{"compound": "K2BiPaO6", "space_group": "Fm-3m", "method": "ML-HSE", "high-frequency relative permittivity": 4.17}
{"compound": "PuCa2Rb3O6", "space_group": "C2/m", "method": "ML-r2SCAN+U and HSE06", "high-frequency relative permittivity": 3.34}
{"compound": "Fe3GaZn4Ti8O26", "space_group": "Cm", "method": "ML-HSE", "high-frequency relative permittivity": 4.89}
{"compound": "Fe4BiLa3O12", "space_group": "Pm", "method": "ML-r2SCAN+U and HSE06", "high-frequency relative permittivity": 5.65}
{"compound": "neodymium orthoantimonate", "space_group": "P21/c", "method": "ML-r²SCAN", "high-frequency relative permittivity": 4.01}
{"compound": "BiSiSe3", "space_group": "R-3", "method": "ML-r2SCAN and r2SCAN+rVV10", "high-frequency relative permittivity": 9.7}
{"compound": "TcTiLi4O6", "space_group": "C2", "method": "ML-r²SCAN", "electronic contribution to the dielectric constant from r2SCAN": 4.85}
{"compound": "VPt7O16", "space_group": "P1", "method": "ML-HSE", "high-frequency relative permittivity": 8.2}
{"compound": "Li3PoO4H", "space_group": "P21/m", "method": "ML-r²SCAN", "high-frequency relative permittivity": 3.24}
{"compound": "MgAu2O4", "space_group": "I41/a", "method": "ML-r²SCAN", "high-frequency relative permittivity": 6.83}
{"compound": "AlBeZnLiTe4", "space_group": "Pc", "method": "ML-r²SCAN", "electronic contribution to the dielectric constant from r2SCAN": 6.46}
{"compound": "NpY3Na4S8", "space_group": "R-3m", "method": "ML-r²SCAN", "high-frequency relative permittivity": 5.23}
{"compound": "NaSr3SiS3", "space_group": "Pban", "method": "ML-HSE", "high-frequency relative permittivity": 4.98}
{"compound": "Nb2ScNa3O8", "space_group": "P-3m1", "method": "ML-GGA-PBEsol", "high-frequency relative permittivity": 3.40}
{"compound": "potassium tetrathioantimonate", "space_group": "P-421c", "method": "ML-r²SCAN", "high-frequency relative permittivity": 3.72}
{"compound": "Ga15TcON15", "space_group": "Cm", "method": "ML-r²SCAN", "high-frequency relative permittivity": 6.46}